Surrogate-model predictions

ML-HSE06 predicts that Ta on interstitial sites with charge +3 in zinc-blende CdTe has an energy barrier for diffusion (excluding formation) of 1.37 eV. ML-estimated HSE06 gives a complex of substitutional K on the Y sublattice and a Li_i interstitial in bixbyite Y2O3 (remark: shallow levels aren't counted) a +1/-1 transition level relative to the CBM (downward) of 4.69 eV.